{"compound": "tetragonal ZrTa2Zn2", "space_group": "P4/mbm, #127", "method": "ML-r2SCAN", "absorption of a small sphere in water (400 to 700 nm) [μm²/μm³]": 15.1}
{"compound": "tetragonal SrMnSbF", "space_group": "P4/nmm, #129", "method": "ML-r2SCAN+rVV10", "mean phonon frequency [cm-1]": 157}
{"compound": "monoclinic Na2Sn3Cl8", "space_group": "C2/m, #12", "method": "ML-r2SCAN + spin-orbit coupling", "valence spin splitting coefficient α [eV Å]": 0.0000}
{"compound": "tetragonal Th2Ni2InBi", "space_group": "I-42d, #122", "system": "T/K = 300", "method": "ML-r2SCAN", "median lifetime (heat carriers) [ps]": 19.4}
{"compound": "trigonal RbAgCrBr6", "space_group": "P312, #149", "method": "ML-r2SCAN", "mean field temperature [K]": 103}
{"compound": "amorphous HfO2–Al2O3–TiO2–ZrO2 (57 mol% HfO2, 21.2 mol% Al2O3, 13.3 mol% TiO2, 8.5 mol% ZrO2)", "method": "ML-r2SCAN+rVV10", "remark": "a learned potential made the glass", "mean bond length [Å]": 2.010}
{"compound": "film of LaSe(100) on Ba3As2O8(0001), coincidence cell 2", "method": "ML-r2SCAN+rVV10", "shortest distance across [Å]": 2.50}
{"compound": "hexagonal Ta31Nb9B2Mo", "space_group": "P-6m2, #187", "method": "ML-r2SCAN", "volume [Å³/atom]": 17.4}
{"compound": "orthorhombic La2Zn12Sn3Se2O16", "space_group": "Pmn2_1, #31", "system": "neutral vacancy on the O sublattice (VO), O-rich", "method": "ML-r2SCAN", "change of net moment [μB]": 0.00}
{"compound": "tetragonal Ca4As2Te(101) slab", "space_group": "I4/mmm, #139", "method": "ML-r2SCAN+rVV10", "predicted gap at face [eV]": 1.28}
{"compound": "La2Co7", "space_group": "R-3m", "method": "ML-r2SCAN", "interband ε2 (5 eV)": 7.38}
{"compound": "tetragonal Sr2GeCd8", "space_group": "P4/mmm, #123", "method": "ML-r2SCAN", "longitudinal sound speed [km/s]": 3.22}
{"compound": "trigonal ScP2O6", "space_group": "P321, #150", "system": "T/K = 300", "method": "ML-r2SCAN+U", "heat capacity weighted anharmonic linewidth percent of frequency": 2.51}
{"compound": "monoclinic MnNi2Bi", "space_group": "P2_1/m, #11", "method": "ML-r2SCAN+rVV10", "sunlight absorbed by an opaque piece [%]": 41.2}
{"compound": "triclinic HgV2(P2O7)2", "space_group": "P-1, #2", "method": "ML-r2SCAN", "magnon bandwidth [meV]": 8.2}
{"compound": "tetragonal Sc5Ni4In", "space_group": "P4/mmm, #123", "method": "ML-r2SCAN", "density [g/cm³]": 5.68}